Task: estimate the ML-r2SCAN result for Ta₂GeC [P6₃/mmc].
Answer: intrinsic resistivity at 300 K 21.5 μΩ·cm

Task: estimate the ML-r2SCAN+rVV10 result for amorphous hafnium zirconium titanium oxide (Hf₀.₄₂Zr₀.₂₉Ti₀.₂₉O₂) (remark: a learned potential made the glass).
Answer: mass density (ρ) 6.80 g/cc

Task: estimate the ML-r2SCAN+rVV10 result for V_S⁰ in AgCrHfS₄ [Imma] (S-rich).
Answer: defect formation enthalpy ΔH_f 2.76 eV

Q: What does ML-r2SCAN with HSE06's shift give for amorphous Mg-B-Ba-O-N (cation ratio Mg:B:Ba = 45:30:25, N/(N+O) = 0.36) (remark: a learned potential made the glass; this method failed a lab check)?
A: The estimated optical band gap (Tauc) is 3.54 eV.

Task: estimate the ML-r2SCAN with hybrid band edges result for the amorphous Dy₀.₈Al₀.₂O₁.₀₉N₀.₂₇–SiGe interface (remark: a learned potential made the glass; this method failed a lab check; 4f levels left out).
Answer: conduction band discontinuity (Dy₀.₈Al₀.₂O₁.₀₉N₀.₂₇ minus SiGe) 1.73 eV

Task: estimate the ML-r2SCAN+rVV10 result for CuZnGaS₃ [P2₁].
Answer: conduction-band effective mass 0.199 mₑ

Q: What does ML-HSE06 with spin-orbit coupling where it matters, averaged at 300 K, over all directions give for Ga₂SiS₅ [P1̄]?
A: The average hole effective mass (HSE06) is 1.58 mₑ.

Task: estimate the ML-r2SCAN with HSE06 band edges result for interstitial H in LiTaO2 [P63/mmc] (in the growth that favours it most) (remark: further charges may be stable).
Answer: defect formation energy at mid-gap 2.91 eV

Task: estimate the ML-r2SCAN+rVV10 result for Im-3m Fe(111) on Fm-3m VN(100) (remark: this method failed a lab check).
Answer: interface separation energy 3.12 J/m2

Task: estimate the ML-r2SCAN with hybrid band edges result for the amorphous Sc₀.₉Zr₀.₁O₁.₅₅–ML MoS₂ interface (remark: a learned potential made the glass; this method failed a lab check).
Answer: conduction band discontinuity (Sc₀.₉Zr₀.₁O₁.₅₅ minus MoS₂) 2.72 eV

Q: What does ML-r2SCANh give for Cu₁₅PdSn₈O₃₂ [P1̄]?
A: The E_form is -1.19 eV/atom.

Q: What does ML-r2SCAN give for V_Li⁰ in Rb₂Li₂PuSe₄ [C2/m] (Li-rich)?
A: The defect formation enthalpy ΔH_f is 3.07 eV.

Q: What does ML-r2SCAN give for the (321) surface of CaPd3Ti4O12 [Im-3]?
A: The surface energy σ is 1.24 J/m2.

Q: What does ML-HSE06 give for Nᵢ in Sr₂BeN₂ [C2/m] (remark: further charges may be stable)?
A: The (0/+) charge transition level above the VBM is 0.74 eV.

Task: estimate the ML-r2SCAN result for the interface between crystalline Ru₃Pd and amorphous Al₂O₃ (remark: a learned potential made the glass).
Answer: work per unit area to separate the interface without relaxation 1.27 J/m2

Q: What does ML-r2SCAN+rVV10 give for MgMnB₄Se₈ [P4̄] (remark: without LO-TO splitting)?
A: The highest-frequency Γ mode without LO–TO splitting is 630 cm^-1.

Q: What does ML-r2SCAN with HSE06 band edges give for P on Ho's site in HoPO4 [I41/a] (remark: further charges may be stable; 4f levels left out)?
A: The acceptor ionization energy (−/0) is 5.97 eV.

Q: What does ML-r2SCAN give for the interface between Y₃Re and amorphous ZrO₂ (remark: a learned potential made the glass)?
A: The work per unit area to separate the interface without relaxation is 4.13 J/m2.

Task: estimate the ML-r2SCAN result for the (100) surface of LiCuIn2S4 [I-4].
Answer: VBM depth below vacuum 5.36 eV

Q: What does ML-r2SCAN+rVV10 give for bilayer TaMoS₄ (remark: this method failed a lab check)?
A: The separation work is 0.376 J/m2.

Q: What does ML-r2SCAN+rVV10 with HSE06 band edges give for a Fd3̄m LaNi₂(111) contact to P2₁/c SrNb₂O₆(101) (remark: this method failed a lab check)?
A: The n-SBH is 0.18 eV.

Q: What does ML-r2SCAN+rVV10 give for Ge(SO4)2·2H2O [P21/c]?
A: The hole mass is 7.0 mₑ.

Q: What does ML-HSE06 with spin–orbit coupling give for the junction between In₀.₃₁₂₅Ga₀.₆₈₇₅As₀.₇₅Sb₀.₂₅ and Zn₀.₃₇₅Cd₀.₆₂₅S₀.₄₃₇₅Se₀.₅₆₂₅ grown on Al₀.₆₈₇₅Ga₀.₃₁₂₅P(110) (remark: this method failed a lab check)?
A: The E_c(Zn₀.₃₇₅Cd₀.₆₂₅S₀.₄₃₇₅Se₀.₅₆₂₅) - E_c(In₀.₃₁₂₅Ga₀.₆₈₇₅As₀.₇₅Sb₀.₂₅) is -0.04 eV.

Task: estimate the ML-r2SCAN result for Co in the Mo matrix (T = 800 K).
Answer: Gibbs free energy of grain boundary segregation -1.03 eV